crystal & theory & remark & Young's modulus [GPa] \\
\hline
amorphous Sn₄Sb₅Te₉₁ & ML-r2SCAN+rVV10 & a learned potential made the glass & 20.4 \\
amorphous Fe₅₉Ti₂₅P₁₆ & ML-r²SCAN & a learned potential made the glass; the modulus is about 15% above a fully relaxed glass's & 141 \\